Estimates, from a fitted model

compound | ML-estimated conduction-band effective mass [m₀]
indium tin oxide In1.4Sn0.6O3 = 0.24
Zr0.015Al1.7Cd1.15Sn0.135O4 = 0.40
InAs0.16Sb0.84 = 0.015
InAlN2 = 0.23
gallium bromide Ga3Br7 = 0.59
Cs6Cd3Ga2Ge3P10 = 0.51
Sr3ZnTe0.04Ir0.96O6 = 6.6
Zn1.45In1.067Cr0.033Sn0.45O4 = 0.23